Machine-learning estimates, not calculations

1. P2_1/m MoTe2(001) on a Pm-3m ScPt(110) substrate: surrogate r²SCAN+rVV10 interfacial work of separation 1.29 J m-2
2. Fm-3m ZrN(100) on a P6_3/mmc AuSn(10-11) substrate: surrogate r²SCAN+rVV10 interfacial work of separation 1.62 J m-2